Na3VSi2O8 (Imm2, orthorhombic) was studied in ML-DFT-r2SCAN, where its ε_elec from r2SCAN equals 2.70.
4H-SiC(0001) covered by TiSb2 was studied in ML-r²SCAN with HSE06 band edges (remark: this method failed a lab check), where its ΦBn equals 1.13 eV.
Within ML-r²SCAN+U, Cu9Mg8Fe3Sb4O27 (P321, trigonal) is found to have a hole mass of 8.9 m_0.
Within ML-r²SCAN+rVV10, amorphous P57Ta34Hf9 oxide (remark: a learned potential made the glass) is found to have a gravimetric density of 4.71 g cm⁻³.
Within ML-r²SCAN+rVV10, YAl7N8 (C2/m, monoclinic) is found to have a predicted bandgap of 3.38 eV.
Within ML-DFT-r2SCAN, the (30-31) face of Co6Ge2P (P-62m, hexagonal) is found to have a work function of 4.58 eV.
Within ML-r²SCAN+rVV10 with HSE06 band edges, Ag(001) on K-ended KMgF3(001) (cubic perovskite structure) is found to have a ΦBn of 5.30 eV.
Within ML-DFT-r2SCAN, a-Ga13Ge24As21Se42 (remark: a learned potential made the glass) is found to have a low-frequency dielectric constant of 15.5.
SrLi2SiO4 (I222, orthorhombic) was studied in ML-r²SCAN+rVV10, where its ΔHf equals -2.94 eV atom⁻¹.
Within ML-r²SCAN+U, the (10-4) face of tricalcium phosphate (P21/c, monoclinic) (from the bulk band edges) is found to have a valence band maximum below the vacuum level of 6.75 eV.
Within ML-DFT-r2SCAN, Mg2AuZn3 (P-421m) is found to have a plasma frequency of 6.12 eV.
amorphous HfO2 with a Ti3Mo overlayer was studied in ML-DFT-r2SCAN (remark: a learned potential made the glass; this method failed a lab check), where its effective workfunction Φ_eff equals 3.59 eV.
CaMnF4 (P4/nbm) was studied in ML-r²SCAN+U and HSE06, where its static dielectric constant ε0 equals 8.9.
the Mo(110)/MoS2 monolayer contact was studied in ML-r²SCAN+rVV10, where its unrelaxed separation energy per unit area equals 1.93 J/m^2.
The (011) face of Gd3W (Immm, orthorhombic) was studied in ML-DFT-r2SCAN, where its surface energy equals 1.00 J/m^2.
Within ML-DFT-r2SCAN, ScNbMo14 (Cmmm, orthorhombic) is found to have a ΔHf of -0.01 eV atom⁻¹.
Within ML-DFT-r2SCAN, Cu2ZnSe2 (Pnnm) is found to have a shear modulus of 25.4 GPa.
Within ML-r²SCAN+rVV10, KNdTe2 (R-3m, rhombohedral) is found to have a shear modulus of 18.8 GPa.
Ca2In4Ga4Te3RhAu6 (P-3m1) was studied in ML-r²SCAN+rVV10, where its ΔHf equals -0.51 eV atom⁻¹.
Within ML-DFT-r2SCAN, RbGaMo2O8 (P-3m1, trigonal) is found to have a predicted bandgap of 4.50 eV.
The (100) face of BaLa2Nb2WO12 (C2/c, monoclinic) (from the bulk band edges) was studied in ML-DFT-r2SCAN, where its valence band maximum below the vacuum level equals 5.99 eV.
Within ML-r²SCAN with HSE06 band edges, Si(001) covered by HfRh3, with interfacial Se (remark: this method failed a lab check) is found to have a ΦBn of 0.47 eV.
The (301) surface of Mg2GaAlSe5 (Ima2) was studied in ML-DFT-r2SCAN, where its valence band maximum below the vacuum level equals 5.79 eV.
Interstitial H in AlTaO4 (Pbcn) was studied in an ML model of the study of a defect (r²SCAN, against HSE06's band edges) (remark: further charges may be stable), where its defect formation energy for a midgap Fermi level, minimized over the allowed atomic chemical potentials equals 0.14 eV.